Calculated results with some random noise added

At the approximate DFT-r2SCAN level, O_i migration in YF3 in Pnma, No. 62 (orthorhombic, net charge 0) shows a 3D migration energy barrier Em of 0.66 eV.
According to approximate DFT-HSE06, S on O's site next to Si on Ga's site in β-Ga2O3 in C2/m (remark: S_O–Si_Ga(+7) may not be converged; the host may rearrange around S_O–Si_Ga(+7); S_O(+4) may not be converged; the host may rearrange around S_O(+4)) has a binding energy for Fermi level at the host's own trapped hole's level (positive if bound) of -1.04 eV.
At the approximate DFT-HSE06 level, S on C's site next to interstitial H in C in Fd-3m shows a (+/0) thermodynamic transition level above the valence band edge of 4.09 eV.
At the approximate DFT-HSE06 level, a pair made of nitrogen substituting for oxygen and magnesium substituting for hafnium (N_O–Mg_Hf) in m-HfO2 (remark: the host may rearrange around Mg_Hf–N_O(+5); Mg_Hf–N_O(+5) may not be converged; the host may rearrange around Mg_Hf(+1)) shows a binding energy for Mg_Hf⁺ + N_O⁴⁺ -> (Mg_Hf-N_O)⁵⁺ (positive if bound) of 1.9 eV.
At the approximate DFT-HSE06 level, a pair made of the zinc vacancy and silver substituting for zinc (V_Zn–Ag_Zn) in zinc-blende ZnS in F-43m, No. 216 (remark: Ag_Zn–v_Zn(+1) can rearrange into a lower defect; the host may rearrange around Ag_Zn–v_Zn(+1); Ag_Zn–v_Zn can rearrange into a lower defect; the host may rearrange around v_Zn(+1)) shows a binding energy for Ag_Zn⁰ + V_Zn⁺ -> (Ag_Zn-V_Zn)⁺ (positive if bound) of 0.6 eV.
According to approximate DFT-HSE06, C migration by the interstitial mechanism in Si in Fd-3m (diamond-cubic, charge 0) has a 3D migration energy barrier Em of 0.46 eV.
According to approximate DFT-HSE06, Y on Zr's site next to Y on Zr's site in ZrSiO4 in I41/amd has a binding energy for Y_Zr⁻ + Y_Zr⁻ -> (Y_Zr-Y_Zr)²⁻ (positive if bound) of -0.36 eV.
At the approximate DFT-HSE06 level, F on O's site next to a vacancy of Sc in cubic Sc2O3 in Ia-3 shows a binding energy for EF at the CBM (positive if bound) of 0.79 eV.
At the approximate DFT-HSE06 level, B migration by the interstitial mechanism in GeO2 in P3121 (α-quartz, charge +1) shows a 3D migration energy barrier Em of 2.64 eV.
According to approximate DFT-HSE06, a pair made of hafnium substituting for silicon and hafnium substituting for silicon (Hf_Si–Hf_Si) in low quartz (SiO2) has a binding energy for Hf_Si⁻ + Hf_Si⁰ -> (Hf_Si-Hf_Si)⁻ (positive if bound) of 0.47 eV.
According to approximate DFT-HSE06, an oxygen divacancy (V_O–V_O) in wurtzite ZnO has a binding energy for V_O⁰ + V_O²⁺ -> (V_O-V_O)²⁺ (positive if bound) of 0.04 eV.
According to approximate DFT-HSE06, a pair made of germanium substituting for silicon and boron substituting for silicon (Ge_Si–B_Si) in 4H-SiC has a binding energy for B_Si⁻ + Ge_Si⁰ -> (B_Si-Ge_Si)⁻ (positive if bound) of -0.27 eV.